Surrogate-model predictions

o-HfO2 (space group Pca21), Fe_i defect and the Ag-on-Hf substitution on neighbouring sites by estimated HSE06 -> fixed-charge binding energy (q = -2) 1.27 eV
β-Ga2O3 (space group C2/m), first-neighbour pair formed by Li at a site normally held by Ga and the In-on-Ga substitution by ML-estimated HSE06 -> Fermi-level-dependent binding energy at mid-gap 0.04 eV
fluorite CaF2, one Zr atom in place of a host Ca atom and Cu at an interstitial site on neighbouring sites by surrogate HSE06 -> fixed-charge binding energy for Zr_Ca(0) + Cu_i(-1) → Zr_Ca–Cu_i(-1) 1 eV
zinc-blende GaP (space group F-43m), Ti substituting for Ga in the first coordination shell of the Zn-on-Ga substitution by surrogate HSE06 -> defect-pair binding energy for Ti_Ga(+1) + Zn_Ga(-1) → Ti_Ga–Zn_Ga(0) 0.42 eV